Co2NbMoS6 in C2/m, no. 12 | ML-r²SCAN+rVV10 | plasma frequency ωp: 1.1 eV
Ca2NiRh4P3 in I4/mmm | ML-r2SCAN | plasma frequency ωp: 3.0 eV
BaZn5Ni3IrRh in R-3m, no. 166 | ML-r2SCAN | plasma frequency ωp: 3.5 eV
CaAgIn in P213, no. 198 | ML-r2SCAN | plasma frequency ωp: 2.6 eV